Estimates from a network trained on simulations (not simulated directly)

Calculations on a (110) slab of Cu₃Cr (Fm-3m) with ML-DFT (r2SCAN) yield an adsorption energy of S by r2SCAN of -2.16 eV. Calculations on SrSc2Ge3O10 (P21/m) with ML-DFT (r2SCAN) (remark: without LO-TO splitting) yield a highest zone-center phonon of 891 cm⁻¹. Calculations on Fm-3m Ar(110) on Pnma YF3(101) with ML-r2SCAN+rVV10 with HSE06 band edges yield a valence offset (film less substrate) of -0.29 eV. With ML-r2SCAN+U, we obtain for Ag₄MnMo₂Se₈O₂₄ (P1) a hole mass of 10.4 m_e. With ML-DFT (r2SCAN), we obtain for a dilute La solute in Cd (I4/mmm) a heat of solution from its element of -1.12 eV. With ML-hybrid DFT (HSE06), we obtain for Tb incorporated on the Sr sublattice in SrSc₂S₄ (Pnma) (remark: further charges may be stable; 4f levels left out) a transition level above valence band (+1/0) of 2.35 eV. With ML-r2SCAN+rVV10, we obtain for monolayer InSe on Ti2CCl2 a unrelaxed work of separation of 0.22 J/m². With ML-DFT (r2SCAN), we obtain for amorphous Ti₀.₃₁Ta₀.₂₄W₀.₂₃Zr₀.₂₂ (remark: a learned potential made the glass) a formation energy of 0.21 eV/atom. Calculations on a (11-1) slab of MnSc₄Se₇ (Cm) with ML-DFT (r2SCAN) yield an ionization energy of 5.59 eV. Calculations on Ba₈Hf₃Sb₄O₂₄ (I4/mmm) with ML-hybrid DFT (HSE06) yield a predicted band gap of 5.03 eV. With ML-DFT (r2SCAN), we obtain for CaY₂Pd₄Ga₂ (C2/m) a predicted band gap of 0.00 eV. Calculations on the amorphous SiO₂/HfO₂ interface modified by an oxide layer of 75 at.% Sm and 25 at.% Lu on a cation basis with ML-DFT (r2SCAN) (remark: a learned potential made the glass; this method failed a lab check; the HfO2 is largely crystalline) yield a threshold shift of -0.431 V. With ML-DFT (r2SCAN), we obtain for K₂(OH)At (I-42m) (remark: without LO-TO splitting) a highest zone-center phonon of 3234 cm⁻¹. With ML-DFT-PBEsol, we obtain for a (11-20) slab of PbV₄Te₈ (R3m) a work function of 4.76 eV. Calculations on Sc₂ZrTaN₅ (P-1) (temperature: 300) with ML-DFT (r2SCAN) yield a mean lattice thermal conductivity with one isotope of each element at 300 K by the Boltzmann equation in r2SCAN of 8.2 W/(m K). With ML-DFT (r2SCAN), we obtain for amorphous Al₀.₈₃Ti₀.₁₂Nb₀.₀₅O₁.₆₁ (remark: a learned potential made the glass) a static dielectric constant of 10.9. Calculations on a (001) slab of AgPS₂ (Pnma) with ML-DFT (r2SCAN) yield a surface energy of 0.16 J/m². With ML-r2SCAN+rVV10, we obtain for P6₃mc BeO(11-20)/Pnma Ca₃AsN(100) (remark: this method failed a lab check) a work of separation of 0.71 J/m². With ML-DFT (r2SCAN), we obtain for Rb6Ag2SnSb4Te11 (Pnma) an electronic permittivity by r2SCAN of 9.1. Calculations on K₁₃RbNp₃P₃S₁₅ (P2₁2₁2₁) with ML-r2SCAN+rVV10 yield an electron effective mass of 11.6 electron masses. With ML-DFT (r2SCAN), we obtain for a (102) slab of Gd₇Sc₈TiO₂₄ (P-1) a surface energy of 1.36 J/m². Calculations on Fm-3m CoSi₂(111)/P-3m1 PdTe₂(0001) with ML-r2SCAN+rVV10 (remark: this method failed a lab check) yield a work of separation of 1.30 J/m². With ML-DFT (r2SCAN), we obtain for HgCd₅O₆ (C2/m) (temperature: 300 K) an isotopically pure lattice thermal conductivity of 3.7 W/(m K). With ML-r2SCAN+rVV10, we obtain for CuCrSnSe₄ (Imma) a static dielectric constant of 16.2. With ML-DFT (r2SCAN), we obtain for Ba2La6Ga4Si31Ag (P31m) a predicted band gap of 0.00 eV. Calculations on La₂OsO₅ (I4/m) with ML-DFT (r2SCAN) yield an electron effective mass of 3.9 electron masses. With an ML model of a dielectric-dependent hybrid+SOC, we obtain for the BaZr₀.₇₅Sn₀.₂₅O₃/KTa₀.₂₅Sb₀.₇₅O₃ interface on a (001) Ba₀.₅Pb₀.₅TiO₃ substrate (remark: this method failed a lab check) an electron barrier from the first layer into the second of -2.94 eV. Calculations on TiReMnAl (F-43m) with ML-DFT (r2SCAN) yield a formation energy of -0.30 eV per atom. Calculations on Sc2PdP (P63/mmc) with ML-hybrid DFT (HSE06) yield a predicted band gap of 0.00 eV. Calculations on a PtCoO₂ contact to ZnS(001) with ML-DFT (r2SCAN) yield an interface energy of -0.98 J/m². With ML-DFT (r2SCAN), we obtain for Ba₂Ca₆RhAg (Fm-3m) a bulk modulus of 22.0 GPa. With ML-r2SCAN+U+rVV10, we obtain for Tl₂MnGeBr₆ (R-3) an electron effective mass of 0.48 electron masses.